ML estimates for real and hypothetical materials (not calculations).

SrPd3S4 (Pm-3n), paired Pd-on-Sr and Sr-on-Pd antisites, charge: 0 | ML-r²SCAN | formation energy of a close antisite pair: 3.66 eV
Y3NCl6(01-1) surface (P-1) | ML-r2SCAN+rVV10 | E_surf: 0.26 J m⁻²
potassium niobate (KNbO3) (P4/mbm), (112) surface | ML-r²SCAN | ionization energy: 6.44 eV
MgS0.8125Se0.1875/InP on GaAs(001) | ML-HSE06 + SOC (remark: this method failed a lab check) | valence band offset (MgS0.8125Se0.1875 relative to InP): -1.91 eV
Ca2Si4BPC3 (Pmn2_1), carbon monovacancy | ML-DD-RSH-CAM (remark: further charges may be stable) | transition level ε(+/0) measured from the VBM: 0.64 eV
Tb3AgTe4O13 (R-3m) | ML-r2SCAN and HSE06 | static dielectric constant: 18.4
SrAlCrSe3 (Cmcm) | ML-r²SCAN | E_form: -1.24 eV atom⁻¹
MgGeAl4 (Pmma), neutral germanium monovacancy, Ge-rich | ML-r²SCAN | E_f: 0.73 eV
Ni(001) on YTaO4(010) (M′-fergusonite structure) | ML-r2SCAN+rVV10 with HSE06 band edges | Schottky barrier to the conduction band: 1.24 eV
dibarium trisilicate (Ba2Si3O8) (P2_1/c), vanadium replacing silicon | ML-r2SCAN with HSE06 band edges (remark: further charges may be stable) | transition level ε(+/0) measured from the VBM: 3.14 eV
SrP (P-62m), at 300 K | ML-r2SCAN+rVV10 | kL (no isotope scattering): 5.7 W/mK
MoS2 monolayer contacted by In (001) | ML-r2SCAN+rVV10 with HSE06 band edges (remark: this method failed a lab check) | Schottky barrier to the conduction band: 0.34 eV